ML estimates for known or invented materials

## orthorhombic InTi4C (041) surface [Cmcm, orthorhombic]
ML-RPBE results
adsorption energy of S by RPBE: -3.34 eV

## cubic ScTl2LiCl6 (311) surface [Fm-3m, cubic]
ML-r2SCAN+rVV10 results
surface energy: 0.31 J/m2

## NbSeSCl2 [C2/m]
ML-r2SCAN+rVV10 results
hole mass: 2.64 m_e

## triclinic H8PbC9O4 [P-1, triclinic], carriers: holes
ML-HSE06 with spin-orbit coupling where it matters, averaged at 300 K, over all directions results
mean hole mass in HSE06: 4.0 mₑ

## YB2(10-11) deposited on cubic ZrO2(111)
ML-r2SCAN+rVV10 with HSE06 band edges results
remark: this method failed a lab check
electron barrier: 0.89 eV

## hexagonal AlCdY3S7 [P6_3, hexagonal]
ML-hybrid DFT (HSE06) results
electronic permittivity: 6.11

## tetragonal RuHf5Sb2 [P4/mmm, tetragonal]
ML-DFT (r2SCAN) results
bulk modulus: 129 GPa

## monoclinic Zn2Ag3Sc4 (001) surface [C2/m, monoclinic]
ML-DFT (r2SCAN) results
surface energy: 1.32 J/m2

## monoclinic YPb2SbO6 (001) surface [C2/m, monoclinic]
ML-DFT (r2SCAN) results
ionization potential: 5.06 eV

## RbTlIn2Br4 [P2/m]
ML-r2SCAN+rVV10 results
electron effective mass: 0.36 m_e

## orthorhombic SnNbSb (110) surface [Fmmm, orthorhombic]
ML-RPBE results
adsorption energy of O by RPBE: -1.05 eV

## CuTe(001)/GaAs(110)
ML-r2SCAN+rVV10 results
remark: this method failed a lab check
work of separation: 0.26 J/m²